Estimates for ideal, clean interfaces

With ML-r2SCAN+rVV10, we obtain for MnPd (001) on a Sr₃Sn₂O₇ (100) substrate (remark: this method failed a lab check: work of separation) an ideal work of separation (W_sep) of 1.3 J/m^2.
With ML-r2SCAN+rVV10, we obtain for C2/c LuNbO4(010) on Pna21 MgSiN2(010) an ideal work of separation (W_sep) of 2.7 J/m^2.
Calculations on calcium molybdate (001) on a CZTS (100) substrate with ML-r2SCAN+rVV10 yield an ideal work of separation (W_sep) of 0.5 J/m^2.
Calculations on SiC₂N₄ (100) on a germanium (100) substrate with ML-r2SCAN+rVV10 yield an ideal work of separation (W_sep) of 1.4 J/m^2.
With ML-r2SCAN+rVV10, we obtain for P21/m TaS3(10-1) on R-3m YOF(01-12) (remark: this method failed a lab check: work of separation) an ideal work of separation (W_sep) of 0.3 J/m^2.
Calculations on Cr₃C (010) on a rhodium (111) substrate with ML-r2SCAN+rVV10 yield an ideal work of separation (W_sep) of 6.1 J/m^2.
With ML-r2SCAN+rVV10, we obtain for iridium oxide (110) on a terbium arsenide (100) substrate an ideal work of separation (W_sep) of 2.7 J/m^2.
With ML-r2SCAN+rVV10, we obtain for CuAu(101) on BaO(110) (rock salt structure) (remark: this method failed a lab check: a work of adhesion's change between two substrates) a separation work of 1 J/m^2.